All values below are estimates from a machine-learned model of what the named method would give, not calculations or measurements. Some random noise has been added.

Within ML-r2SCAN+rVV10, the work of adhesion (energy per area to part the interface into relaxed surfaces, leaving the impurity where the energy is lower) for Mg(0001) bonded to bixbyite-type Sc2O3(110) with 5.9e14 atoms/cm² of F in between (remark: this method failed a lab check: a work of adhesion's change between two substrates) comes to 1.0 J/m2.
The table lists the ML-r2SCAN work of separation for TiN(001) on WC-ended ζ-Fe2N-type W2C(110) with N at an areal density of 6.3 nm^-2 where the two meet (remark: not checked against measurements) as 0.9 J/m².
Result for the Al3Sc(111)/4H-type SiC(11-20) interface with 5.6e14 B atoms per square centimetre (remark: not checked against measurements), ML-r2SCAN level, relaxed work of separation: 2.50 J/m².
If ML-r2SCAN is used for S substituting for Ge at the interface that Ge(111) forms with ScPd3 (relaxed from COD 1523568) (remark: an idealized interface), the resulting interface segregation energy (lowest-energy interface site minus semiconductor bulk site) is -2.3 eV.
